Surrogate-model predictions

| Formula | Method | Remark | Work of separation [J/m2] |
|---|---|---|---|
| Fm-3m HoAs(100) on top of P4/nmm LiOH(001) | estimated r2SCAN+rVV10 | this method failed a lab check: work of separation | 0.47 |
| Im-3m Fe(100) on P21/m ZrTe3(001) | estimated r2SCAN+rVV10 | - | 1.9 |